PuNF [R-3m] / ML-HSE06 / estimated minimum direct band gap: 1.78 eV
Mg3Al3TaSi2O14 [P321], (10-10) surface / ML-r2SCAN / tensile surface stress τ averaged over in-plane directions: -1.58 N/m
Mg3V5O16B4 [P1] / ML-r2SCAN+U / separation of the two highest valence bands in the VBM spin channel: 0.051 eV
CuRbNa2F6 [P3m1] / ML-r2SCAN / spacing of the two lowest conduction bands in the spin channel of the CBM: 0.01 eV
ZnPt3Sr2 [P6_3/mmc] / ML-r2SCAN / longitudinal acoustic velocity: 3.71 km s⁻¹
Ca5GaAg6 [Cmmm] / ML-r2SCAN / C66: 15.1 GPa
CePH [P6_3/mmc] / ML-r2SCAN shifted to the HSE06 gap / n at 589 nm: 3.89
MnSi2N4 [R3m] / ML-DD-r2SCANH with spin-orbit coupling / energy by which the lowest direct gap exceeds the band gap with the DD-r2SCANH functional: 0.108 eV
iron(I) chloride [F-43m] / ML-r2SCAN / highest piezoelectric harvester figure of merit: 1.11 GPa
Na2SrCaP2O8 [C2/c] / ML-r2SCAN / r2SCAN band gap without spin-orbit coupling: 5.88 eV
IrNbSe4 [Cm] / ML-r2SCAN+rVV10 / density of states effective mass for electrons: 2.06 m0
V2Ba2CaO8 [R-3m] / ML-r2SCAN shifted to the HSE06 gap / η_max of an ideal 0.5 μm thick solar cell (direct transitions only): 0.0 %